Estimated by a model fitted to DFT

With ML-predicted r2SCAN, we obtain for magnesium migration by the vacancy mechanism in SiC (space group P63mc) (4H, on C's site, paired with a vacancy of C, charge -2) a long-range migration barrier of 4.23 eV.